Machine-learning estimates, not calculations

ML-r2SCAN+rVV10 gives the ZrB₂ (112̄0) (P6/mmm)/Si (100) (Fd3̄m) interface (remark: this method failed a lab check: work of separation) an interfacial work of separation of 3.2 J/m2. ML-r2SCAN+rVV10 predicts that the Cu (111)–TaC (001) interface (remark: this method has passed no lab check, and failed one on pairs that react) has an interfacial work of separation of 2.5 J/m2.